Estimated by a model fitted to DFT

Crystal; Symmetry; System; Functional; Remark; Result
alpha-quartz silicon dioxide; No. 154; substitutional copper on the silicon site paired with substitutional gallium on the silicon site; estimated HSE06; shallow levels aren't counted; (3−/4−) charge transition level below the CBM 2 eV
YOF; R-3m; S migration by the interstitial mechanism, rhombohedral, charge 0; estimated HSE06; -; migration barrier 1.16 eV